crystal & symmetry & functional & room-temperature resistivity [micro-ohm cm] \\
\hline
CaHf$_{8}$MnIn$_{2}$ & #62 & ML-r2SCAN meta-GGA & 130 \\
Fe$_{3}$AlN$_{4}$ & #221 & ML-r2SCAN meta-GGA & 36.1 \\
NbPt & P4/mmm & ML-PBEsol + SOC & 10.5 \\
NiCe & #221 & ML-DFT (PBEsol) & 30.4 \\